Estimates, from a fitted model

Columns: ML-estimated Debye θ [kelvins]; ML-estimated temperature of fusion [kelvin]; ML-estimated compression modulus [GPa]; ML-estimated Young's modulus [GPa]
Si8Pt3 (Immm) = 344 1202 150 150
HfWF = 296 2158 180 210
Si2Pd = 353 1178 140 130
Ag0.6Mg0.5Ni0.5O2 = 375 1283 120 120
LiTl3 (P63/mmc) = 97.7 591 32 18
SrW2Cl12 (P-1) = 157 579 15 20
Rb6Sn2S7 = 166 1051 18 20
Ni0.94Rh0.06 = 455 1653 190 220